Within ML-DFT (r2SCAN), a (100)-oriented C$_{18}$H$_{16}$ClNO surface (space group P2$_{1}$, no. 4) is found to have an ionization potential of 5.18 eV.

The (100) surface of MnTaO3F (space group Pna21) was studied in ML-DFT (r2SCAN), where its ionization potential equals 5.49 eV.

The (010) surface plane of cesium rhenium oxide Cs$_{3}$ReO$_{5}$ (space group P2$_{1}$/c, no. 14) was studied in ML-DFT (r2SCAN), where its ionization potential equals 3.75 eV.

The (001) surface plane of magnesium nickel manganese oxide Mg$_{4}$Ni$_{2}$MnO$_{8}$ (space group Pmmn, no. 59) was studied in ML-DFT (r2SCAN), where its ionization potential equals 4.99 eV.

Within ML-DFT (r2SCAN), the (10-2) surface plane of Fe$_{6}$(BO$_{4}$)(BO$_{3}$) (space group P2$_{1}$, no. 4) is found to have an ionization potential of 3.82 eV.

Within ML-r2SCAN+rVV10, a (001)-oriented Fr$_{3}$KPt$_{2}$BiAs$_{3}$ surface (space group P2$_{1}$/m, no. 11) is found to have an ionization potential of 1.92 eV.

Within ML-DFT (r2SCAN), the (010) surface of BaNd2Ga2O7 (space group Cc) (remark: 4f levels left out) is found to have an ionization potential of 5.67 eV.

The (2-1-12) surface of KInHfTeSe6 (space group P312) was studied in ML-r2SCAN+rVV10, where its ionization potential equals 5.31 eV.